{"compound": "P213 CoSi(100) on Fm-3m NaBr(100), fit 2", "method": "ML-r2SCAN+rVV10", "remark": "this method failed a lab check", "work of separation W_sep [J/m2]": 0.49}